Machine-learning estimates, not calculations

| Crystal | Method | Remark | Separation work [J m⁻²] |
|---|---|---|---|
| Nd2O2Se(0001) [P-3m1] with a Nb5Se4(100) [I4/m] overlayer | surrogate r2SCAN+rVV10 | this method failed a lab check: work of separation | 0.45 |
| Nb5N6(0001) [P63/mcm] with an Al(111) [Fm-3m] overlayer | surrogate r2SCAN+rVV10 | - | 1.89 |
| WC(11-20) [P-6m2] with a Sm(0001) [P63/mmc] overlayer | surrogate r2SCAN+rVV10 | - | 3.66 |
| ScN(100) [Fm-3m] with a NbTe4(100) [P4/mcc] overlayer | surrogate r2SCAN+rVV10 | this method failed a lab check: work of separation | 0.51 |
| P63/mmc NiSb(10-11) on Pnma Ca3SiO(110) | surrogate r2SCAN+rVV10 | this method failed a lab check: work of separation | 1.78 |
| F-43m LiZnN(110) on Cmcm Ca3VN3(001) | surrogate r2SCAN+rVV10 | - | 1.52 |
| TiN(100) [Fm-3m] with a MgPd(100) [Pm-3m] overlayer | surrogate r2SCAN+rVV10 | - | 1.93 |
| HfO2(001) [P42/nmc] with a Ti6O(0001) [P-31c] overlayer | surrogate r2SCAN+rVV10 | this method failed a lab check: work of separation | 3.17 |
| Co2B(101) [I4/mcm] with a Sc5Ge3(0001) [P63/mcm] overlayer | surrogate r2SCAN+rVV10 | - | 3.39 |
| Pd(100) [Fm-3m] with a LuRh2(110) [Fd-3m] overlayer | surrogate r2SCAN+rVV10 | - | 4.08 |
| ZrTe(11-20) [P-6m2] with a LaGa2(10-11) [P6/mmm] overlayer | surrogate r2SCAN+rVV10 | - | 1.37 |
| CaZnF4(001) [I41/a] with a Sr2TiO4(001) [I4/mmm] overlayer | surrogate r2SCAN+rVV10 | - | 0.98 |